Predictions of a model fitted to DFT for real and hypothetical materials (not simulated directly):

Calculations on nickel osmium silicide (NiOsSi$_{3}$) in I4mm, no. 107 with ML-PBEsol with spin–orbit coupling yield a bulk resistivity at room temperature of 26 μΩ-cm. Calculations on sodium lithium uranium selenide (Na$_{2}$LiUSe$_{4}$) in P2$_{1}$2$_{1}$2$_{1}$, no. 19 with ML-r2SCAN meta-GGA (remark: without LO-TO splitting) yield a highest phonon wavenumber at q = 0 (without LO–TO splitting) of 303 cm^-1. Calculations on a ruthenium(11$\bar{2}$0) contact to single-layer platinum disulfide with ML-r2SCAN+rVV10 yield an unrelaxed work of separation W$_{sep}$ of 4.7 J/m2. With ML-r2SCAN+rVV10, we obtain for a (11$\bar{2}$0) slab of magnesium cadmium chloride (Mg$_{3}$CdCl$_{8}$) in R$\bar{3}$m, no. 166 a γ$_{surf}$ of 0.4 J/m2. Calculations on the germanium(110)/ScFe$_{2}$ interface with ML-r2SCAN with HSE06 band edges (remark: this method failed a lab check) yield an n-type Schottky barrier of 0.4 eV. Calculations on intermetallic Zr$_{2}$TaGa in P4/mmm, no. 123 with ML-r2SCAN+rVV10 yield a bulk modulus of 127 GPa. Calculations on a selenium vacancy ($\mathrm{V_{Se}}$) in indium aluminum selenide (In$_{3}$Al$_{2}$Se$_{7}$) in P3, no. 143 with an ML model of the study of a defect (r2SCAN+rVV10, against HSE06's band edges) (remark: further charges may be stable) yield a mid-gap defect formation energy in the most favourable chemical-potential limit of 1.0 eV. With ML-r2SCAN meta-GGA, we obtain for a (02$\bar{2}$1) slab of B$_{6}$TeO$_{12}$ in R$\bar{3}$, no. 148 a valence band maximum below the vacuum level of 7.6 eV. With ML-r2SCAN+rVV10 with HSE06 band edges, we obtain for C on Te's site in CsNaTe in P4/nmm (remark: further charges may be stable) a (0/-1) defect level above the top of the valence band of 2.6 eV. Calculations on a (100) slab of intermetallic Cr$_{3}$Al$_{2}$Au in P4/mmm, no. 123 with ML-r2SCAN meta-GGA yield a γ$_{surf}$ of 1.7 J/m2. With ML-HSE06 hybrid DFT, we obtain for calcium nickel tungsten oxide (Ca$_{3}$Ni$_{3}$W$_{4}$O$_{18}$) in C2/c, no. 15 an ε$_{∞}$ of 3.8. Calculations on a-(In$_{2}$O$_{3}$)$_{0.77}$(La$_{2}$O$_{3}$)$_{0.23}$ with ML-r2SCAN+rVV10 (remark: a learned potential made the glass) yield a modulus of elasticity of 96 GPa. Calculations on LiSbN$_{2}$ in I4$_{1}$/amd, no. 141 with ML-r2SCAN meta-GGA yield an effective mass of electrons of 0.3 m₀. Calculations on intermetallic Ti$_{6}$Al$_{5}$ in Ibam, no. 72 with ML-r2SCAN meta-GGA yield a bulk resistivity at room temperature of 135 μΩ-cm. Calculations on crystalline Zr3Tl on amorphous HfO2 with 7 O/nm² between them with ML-r2SCAN meta-GGA (remark: a learned potential made the glass) yield an unrelaxed work of separation of 3.4 J/m2. Calculations on P$_{5}$O$_{9}$ in P$\bar{1}$, no. 2 with ML-r2SCAN, quasi-harmonic to first order yield a r²SCAN orientation-averaged coefficient of linear thermal expansion at room temperature of 15 ppm/°C. With ML-r2SCAN+rVV10, we obtain for a stack of two VNi$_{2}$Te$_{2}$ monolayers (remark: this method failed a lab check) an interfacial work of separation of 0.38 J/m2. With ML-r2SCAN meta-GGA, we obtain for TiCuSiNi$_{2}$ in P4/mbm, no. 127 a G of 77 GPa. Calculations on the lead titanate/LaAl$_{0.75}$In$_{0.25}$O$_{3}$ interface on a (001) K$_{0.5}$Ag$_{0.5}$NbO$_{3}$ substrate with an ML model of a dielectric-dependent hybrid with spin–orbit coupling (remark: this method failed a lab check) yield a conduction band step from the first layer to the second layer of 2.7 eV. Calculations on ScCu on Si(111), with segregated As with ML-r2SCAN with HSE06 band edges (remark: this method failed a lab check) yield an n-type Schottky barrier of 0.2 eV. Calculations on Fr3Cs3Ba2Mg2Np2O12 in P-1 with ML-r2SCAN meta-GGA yield an effective mass of electrons of 13 m₀. With ML-r2SCAN meta-GGA, we obtain for monoclinic B2 Ni2 Tb1 in C2/c, no. 15 (remark: 4f levels left out) a predicted band gap of 0.0 eV. With ML-r2SCAN meta-GGA, we obtain for Pd3Bi in Pmma a G of 27 GPa. With ML-r2SCAN meta-GGA, we obtain for Y$_{4}$Ti$_{5}$MnInRh$_{5}$ in P4/mmm, no. 123 an E$_{f}$ of -0.6 eV/atom.